Machine-learning estimates for possibly hypothetical materials (not calculations).

- Tb6HgSe4 (space group Cmcm), neutral selenium vacancy, Se-rich: ML-r2SCAN+rVV10 formation energy 4.66 eV
- Hf3Ir2CuCdSb2 (space group Imm2), neutral copper vacancy, Cu-rich: ML-r2SCAN formation energy 1.43 eV
- BaMnSiSe4 (space group P21/m), neutral selenium vacancy, Se-rich: ML-r2SCAN+rVV10 formation energy 2.38 eV
- SnGeSe2 (space group Pmc21), neutral selenium vacancy, Se-rich: ML-r2SCAN formation energy 2.16 eV